Estimated by a model fitted to DFT

- HfO2 (space group Pca21), nearest-neighbour configuration of substitutional Nb on the Hf site and Ta substituting for Hf: estimated HSE06 (remark: shallow levels aren't counted) transition level for -4/-5 relative to the VBM 5.68 eV